Estimated by a model fitted to DFT

Compound, Functional, Remark, Work of separation W_sep [J/m^2]
zirconium ditelluride (0001)/yttrium disilicate (110) interface, ML-predicted r2SCAN+rVV10, this method failed a lab check: work of separation, 0.38
P63/mmc Pm(0001) on I41/amd HfSiO4(101), ML-predicted r2SCAN+rVV10, this method failed a lab check: work of separation, 1.69